Estimates, from a fitted model

For each compound: ML-estimated bandgap [eV]; ML-estimated volume per atom [Å³]
PbS₁.₈₄I₀.₁₆, 1.4 25.3
Li₁.₈₄Na₀.₁₆In₂GeSe₆, 2.4 25.9
Mo2O9SrTe, 3.1 14.00
SrZrO₀.₇S₂.₃, 2.4 20.7
ZnBr₄ [Pa3̄, #205], 3.2 32.9
Zn₀.₉₄Be₀.₀₆Se, 2.8 22.3
Cu₂GeSe₆Pd₂, 0.8 21.3
Ba1.724H2.447I0.92Ag0.08, 3.0 24.3
Al₀.₈₃Ga₀.₁₇As₀.₅₆Sb₀.₄₄, 1.5 25.3
K₃CdSbS₄, 2.6 28.9
CaBe₂Sb₂, 0.69 21.7
Cs2AgFeCl6, 1.9 27.4
Pr₃InO₆ [Pnnm, #58], 3.9 15.37
Pb0.3Zn0.7O0.55Se0.35S0.1, 2.0 18.74
Eu₂Nb₂O₇, 2.4 13.49
La0.85Pr0.15Nd3S6, 2.2 24.1
FeAl3(AsO3)4, 2.9 14.33
CsTmHgO₃, 3.5 18.38
NaAl₀.₇₉In₀.₂₁Se₂, 3.0 25.6
Sr₂CdO₂Cl₂, 3.7 19.48
Ga₀.₇₆Sb₁.₂₄O₀.₃, 0.45 25.2
Na₂PbCl₆, 3.1 26.8
Ca₃.₂₉Tm₀.₇₁Bi₃, 0.30 31.4
BiCrSbS₆, 0.9 21.8